Surrogate-model predictions for materials that may not exist

With ML-r2SCAN meta-GGA, we obtain for Mg3HfNi8 [No. 160] a bare Drude plasma energy of 3.69 eV.

Calculations on La7Be2Fe7H42Rh [No. 65] with ML-r2SCAN meta-GGA yield a magnetization of 0.008 T.